Estimates, from a fitted model

# ML-estimated direct bandgap [eV]; ML-estimated thermal conductivity [W/(m K)]
Sn$_{0.9}$In$_{0.1}$S is 1.29 0.74
SrP4Br10 is 3.28 0.96
AgIn$_2$I$_7$ is 2.41 0.389
KAgN2 is 2.84 2.17
Mn$_4$Al$_4$Fe$_2$P$_2$O$_{17}$ is 3.43 2.27
In$_{0.23}$Sn$_{0.77}$S is 1.48 0.89
Ba$_5$Sn$_2$Ge$_2$Se$_{13}$ is 2.08 0.54
Ba$_2$PtC$_2$ is 0.97 1.89